Estimates from a network trained on simulations for materials that may not exist

CaPdSb [F-43m, cubic] by ML-r²SCAN => formation energy E_f calculated with spin–orbit coupling (SOC) -0.89 eV atom⁻¹
Mn13Co2 [P-3] by ML-r²SCAN => C11 166 GPa
SrAsTe [C2, monoclinic] by ML-r²SCAN => frequency of the highest polar LO mode 225 cm-1
Li2(SH)Br [Pnma] by ML-r²SCAN => polaron binding energy for electrons 95 meV